ML-r2SCAN with HSE06's shift predicts that Al₀.₈₄Ti₀.₁₂La₀.₀₄O₁.₅₆ glass (remark: a learned potential made the glass; this method failed a lab check) has a predicted Tauc gap of 4.44 eV.

ML-r2SCAN+rVV10 gives LaAuSnS in R-3m a bulk modulus of 71 GPa.

ML-RPBE gives the (11-20) surface of MnCrCo2Ge2Pt in R3m an adsorption energy of O by RPBE of -0.51 eV.

ML-r2SCAN+rVV10 gives the TaNiSe₅ homobilayer (remark: this method failed a lab check) a work of separation of 0.346 J/m².

an ML model of a dielectric-dependent hybrid with spin–orbit coupling gives KTaO3/YAl0.5Lu0.5O3 on SrTiO3(001) (remark: this method failed a lab check) an electron barrier from the first layer into the second of 3.39 eV.

ML-r2SCAN+rVV10 gives Sr₄PTe₃ in R3̄m, No. 166 a predicted band gap of 0.04 eV.

ML-r2SCAN+rVV10 gives C8H16Au2N8Zn in C2/m (remark: without LO-TO splitting) a top optical phonon of 3591 cm⁻¹.

ML-hybrid DFT (HSE06) gives Zr₂U₄O₁₁Cl₂ in P1̄, No. 2 a predicted band gap of 2.16 eV.

ML-DFT (r2SCAN) gives Zr₆InSb(321) in Pm3̄, No. 200 a work function of 3.56 eV.

ML-DFT (r2SCAN) predicts that Ca dissolved in Cu at 750 K has a free energy of segregation to grain boundaries of -1.34 eV.

ML-r2SCAN+rVV10 gives monolayer PbI2 on Ir(111) a unrelaxed work of separation of 0.45 J/m².

ML-DFT (r2SCAN) predicts that Be₄Zn₃Cd₉Te₄Se₁₂ in C2/m, No. 12 has a mean lattice thermal conductivity with one isotope of each element at 300 K by the Boltzmann equation in r2SCAN of 2.85 W/(m K).

ML-r2SCAN+rVV10 with HSE06 band edges gives a MnPt(110)/NdSF(001) Schottky contact (remark: this method failed a lab check; 4f levels left out) an electron barrier of -0.11 eV.

ML-HSE06 with spin–orbit coupling gives the interface of Al₀.₂₅Ga₀.₇₅P with Al₀.₉₃₇₅Ga₀.₀₆₂₅P grown on AlAs(001) (remark: this method failed a lab check) an electron barrier from the first layer into the second of -0.24 eV.

ML-DFT (r2SCAN) gives Y₃WO₆(BO₃) in P6₃, No. 173 a mean electron mass of 3.4 electron masses.

ML-DFT (r2SCAN) predicts that KCd2AlSe4 in I-42m has an electronic permittivity by r2SCAN of 5.39.

ML-r2SCAN+D3 predicts that Te₀.₃Si₀.₂₆Sb₀.₂₂Ga₀.₂₂ glass (remark: a learned potential made the glass) has a predicted gap without tail states of 1.23 eV.

an ML model of a dielectric-dependent hybrid with spin–orbit coupling predicts that BaSn0.25Ti0.75O3/BaTiO3 on LaInO3(001) (remark: this method failed a lab check) has an electron barrier from the first layer into the second of -0.05 eV.

an ML model of a learned potential predicts that Se₀.₄₆Ge₀.₂₈Ga₀.₁₆Te₀.₁ glass has a density of 4.76 g/cm³.

ML-r2SCAN+rVV10 with HSE06 band edges predicts that the Ge(100)/AlGaN₂(100) [wurtzite (11-20)] interface, fit 2 has a valence offset (film less substrate) of 2.59 eV.

ML-hybrid DFT (HSE06) predicts that Zn₂SnSiAs₄(110) in I4̄2m, No. 121 (from the bulk band edges) has an ionization potential of 5.18 eV.

ML-r2SCAN with HSE06 band edges predicts that S on O's site in Mg2CO4 in Pnma (in the growth that favours it most) (remark: further charges may be stable) has a formation energy with Fermi level in mid gap of 2.38 eV.

ML-r2SCAN+rVV10 gives Na(110) on top of SrPd₅(0001) (remark: this method failed a lab check) a work of separation of 2.05 J/m².

an ML model of a learned potential gives Se₀.₇₂Ga₀.₂Ge₀.₀₈ glass a density of 4.32 g/cm³.